Estimates from a network trained on simulations for possibly hypothetical materials

## hexagonal LuMgZn4 (space group P6/mmm)
ML-r2SCAN results
remark: probably metallic, and in good metals electrons carry most of the heat
lower limit of lattice thermal conductivity: 0.782 W/(m K)

## orthorhombic Sr14ReNi6Os2 (space group Immm)
ML-r2SCAN results
remark: probably metallic, and in good metals electrons carry most of the heat
lower limit of lattice thermal conductivity: 0.382 W/(m K)

## orthorhombic PrS2Se (space group Immm)
ML-r²SCAN+rVV10 results
lower limit of lattice thermal conductivity: 0.545 W/(m K)

## Mo23C6 (space group Fm-3m)
ML-r2SCAN results
remark: probably metallic, and in good metals electrons carry most of the heat
lower limit of lattice thermal conductivity: 1.41 W/(m K)

## tetragonal Os5GaSi4 (space group P4/mmm)
ML-r2SCAN results
remark: probably metallic, and in good metals electrons carry most of the heat
lower limit of lattice thermal conductivity: 1.12 W/(m K)

## Mg3Zn2Ge5P10 (space group P-4m2)
ML-r2SCAN results
lower limit of lattice thermal conductivity: 0.96 W/(m K)

## Mn5Pd6Zn (space group Immm)
ML-r2SCAN results
remark: probably metallic, and in good metals electrons carry most of the heat
lower limit of lattice thermal conductivity: 0.98 W/(m K)

## monoclinic KNbAlIO6 (space group Pm)
ML-r2SCAN results
lower limit of lattice thermal conductivity: 1.00 W/(m K)

## Ti2Mn2Ge2C (space group I4/mmm)
ML-r2SCAN results
remark: probably metallic, and in good metals electrons carry most of the heat
lower limit of lattice thermal conductivity: 1.23 W/(m K)

## cubic LaCoPdIn (space group F-43m)
ML-r2SCAN results
remark: probably metallic, and in good metals electrons carry most of the heat
lower limit of lattice thermal conductivity: 0.555 W/(m K)

## trigonal ScAl2F9 (space group P321)
ML-r2SCAN results
lower limit of lattice thermal conductivity: 1.62 W/(m K)

## cubic BaPt3O4 (space group Pm-3n)
ML-r2SCAN results
remark: probably metallic, and in good metals electrons carry most of the heat
lower limit of lattice thermal conductivity: 0.96 W/(m K)

## Y2CoIrAs2 (space group Pmc21)
ML-r2SCAN results
remark: probably metallic, and in good metals electrons carry most of the heat
lower limit of lattice thermal conductivity: 0.809 W/(m K)

## TiZr3O4 (space group Pm-3m)
ML-r2SCAN results
remark: probably metallic, and in good metals electrons carry most of the heat
lower limit of lattice thermal conductivity: 1.56 W/(m K)

## monoclinic Y2Zr2Sc7SiS11 (space group Pm)
ML-r2SCAN results
remark: probably metallic, and in good metals electrons carry most of the heat
lower limit of lattice thermal conductivity: 1.11 W/(m K)

## Tm3Ru2Ge3 (space group Cmcm)
ML-r2SCAN results
remark: probably metallic, and in good metals electrons carry most of the heat
lower limit of lattice thermal conductivity: 0.744 W/(m K)